Machine-learning estimates, not calculations

According to surrogate r2SCAN+rVV10, cubic La2Hf2O7(110) on a cubic GaSb(110) substrate has a work per unit area to separate the interface into two free surfaces of 0.46 J/m².
At the surrogate r2SCAN+rVV10 level, cubic LaCd(110) on an AlB2-type YSi2(11-20) substrate shows a work per unit area to separate the interface into two free surfaces of 1.84 J/m².